Approximate values from a learned model for known or invented materials (not simulated directly)

At the ML-HSE level, GeNb6Se11Te (P3m1, no. 156) shows an estimated E_gap of 0.00 eV.